Estimates, from a fitted model

# ML-estimated index n; ML-estimated melting temperature [K]; ML-estimated Debye temperature [kelvins]
ordered RbSn0.5Ge0.5Br3 is 2.2 619 136
K1.4Na0.6O is 1.7 987 327
BaFBr0.26I0.74 is 1.8 1219 192
HgCl0.25Br0.75 is 2.1 516 108
Hg3Tb2(TeCl4)2 is 2.1 826 142
(NH4)2PdCl6 is 1.8 415 237
LiLuTe2 (No. 72) is 2.9 1613 192
NaHoMgMoO6 is 2.1 1550 453
ErScO3 is 2.1 2398 512
K2Nb2P2GeO12 is 1.8 1376 418
KCo2H3W2O10 is 1.9 1060 331
Mn2Al4Ir4O21 is 2.8 1480 584
KEr(CO3)2 is 1.6 1277 370
LuS2F5 is 1.5 640 203
Cd4SnS6 is 2.5 1258 222
PbSe2CrO9 is 1.9 990 297
KMn0.8Fe0.2PO4 is 1.6 1289 429
OGa0.75As0.25 is 2.4 1571 393
F2Ge3Mg7O12 is 1.7 2007 613
CsFeSi3Se8 is 2.3 1077 176
Mg0.0098Mn0.9702Fe0.01Sn0.97Sc0.04B2O6 is 1.8 1544 571
CuCr0.96Mg0.04O2 is 2.5 1971 460
RbHgCl3 is 1.8 625 162
Ti2P3HO12 is 1.8 1164 534
Cs0.96Ag0.04PbF3 is 1.6 874 179
Rb8ZrMo6O24 is 1.8 1114 245
Rb2ZnTe3S3O15 is 1.8 910 272
ZnIrF6 is 1.7 760 240
RbBaF3 is 1.4 1299 245
ZrCu3Cl3F7 is 1.7 848 255
ErInO3 is 2.0 2348 406
K0.88Bi1.12O3 (No. 221) is 2.3 1312 339